Neural-network predictions.

At the ML-r²SCAN+rVV10 level, HgMg2Se3(110) in Cc, no. 9 shows an ionisation energy of 6.25 eV.

According to ML-r²SCAN+rVV10, La2O2Te(112) in I4/mmm, no. 139 has an ionisation energy of 3.70 eV.

At the ML-DFT (r2SCAN) level, Al2Cu2Y3Se8(201) in C2/m, no. 12 shows an ionisation energy of 4.99 eV.

At the ML-DFT (r2SCAN) level, the (101) surface of GeSbSe4 in C2/c shows an ionisation energy of 5.54 eV.

According to ML-r²SCAN+D4, As2S3(01-15) in R-3m, no. 166 has an ionisation energy of 5.51 eV.

According to ML-DFT (r2SCAN), the (201) surface of SrZn2F6 in Pnma has an ionisation energy of 7.41 eV.

According to ML-r²SCAN+rVV10, C24H22ClNO3(01-1) in P1, no. 1 has an ionisation energy of 5.27 eV.

At the ML-DFT (r2SCAN) level, Y2(CN2)3(100) in C2/m, no. 12 shows an ionisation energy of 5.66 eV.

At the ML-r²SCAN+rVV10 level, Cs2Ag2ZrSe2S2(051) in C2, no. 5 shows an ionisation energy of 4.44 eV.

At the ML-r²SCAN+rVV10 level, Ac2Se3(0001) in P-3c1, no. 165 shows an ionisation energy of 6.27 eV.

At the ML-r²SCAN+rVV10 level, NH4B3H8(010) in Cmcm, no. 63 shows an ionisation energy of 7.52 eV.

At the ML-DFT (r2SCAN) level, the (10-11) surface of LiSrAs in P63/mmc shows an ionisation energy of 2.81 eV.

At the ML-r²SCAN+rVV10 level, the (10-1) surface of SrO2 in C2/c shows an ionisation energy of 4.85 eV.

According to ML-DFT (r2SCAN), Sr3CdSb2O9(10-10) in P63/mmc, no. 194 has an ionisation energy of 5.12 eV.

At the ML-r²SCAN+rVV10 level, Ge4As2Se7(0001) in R-3m, no. 166 shows an ionisation energy of 4.91 eV.

According to ML-DFT (r2SCAN), the (100) surface of Sr10As2Se7 in Pnnm has an ionisation energy of 3.44 eV.

According to ML-r²SCAN+rVV10, Ag2BeSiS4(010) in Pc, no. 7 has an ionisation energy of 6.23 eV.

At the ML-r²SCAN+rVV10 level, Bi2TlTe4I(10-1) in C2/m, no. 12 shows an ionisation energy of 5.26 eV.

According to ML-DFT (r2SCAN), BaZnAl2S5(120) in Pna21, no. 33 has an ionisation energy of 5.56 eV.

According to ML-DFT (r2SCAN), LiZnBe5BO8(101) in P-42m, no. 111 has an ionisation energy of 6.18 eV.

At the ML-DFT (r2SCAN) level, InSiS(0001) in R-3m, no. 166 shows an ionisation energy of 5.96 eV.

At the ML-r²SCAN+rVV10 level, BiGeSe3(0001) in P-31c, no. 163 shows an ionisation energy of 5.85 eV.

According to ML-DFT (r2SCAN), Ca2YHfAl3O10(001) in P21, no. 4 has an ionisation energy of 6.00 eV.

At the ML-DFT (r2SCAN) level, the (001) surface of LaInI2Cl4 in C2 shows an ionisation energy of 7.38 eV.

According to ML-DFT (r2SCAN), the (100) surface of Cu2ZnSiSe2S2 in C2 has an ionisation energy of 4.88 eV.

According to ML-r²SCAN+U, KScW3O8(11-20) in P63mc, no. 186 has an ionisation energy of 5.02 eV.

At the ML-DFT (r2SCAN) level, Ba4In2O7(110) in P21/c, no. 14 shows an ionisation energy of 3.84 eV.

At the ML-r²SCAN+rVV10 level, Ba7B4Se13(110) in C2/c, no. 15 shows an ionisation energy of 4.77 eV.

At the ML-r²SCAN+U level, Ra2GeO4(103) in I4/mmm, no. 139 shows an ionisation energy of 4.16 eV.

At the ML-DFT (r2SCAN) level, La4Si3O12(10-17) in R3m, no. 160 shows an ionisation energy of 5.64 eV.

At the ML-DFT (r2SCAN) level, K2Cu2ZrTe4(150) in C222, no. 21 shows an ionisation energy of 4.27 eV.

At the ML-DFT (r2SCAN) level, CaIn8Si2S11(010) in C2/m, no. 12 shows an ionisation energy of 4.90 eV.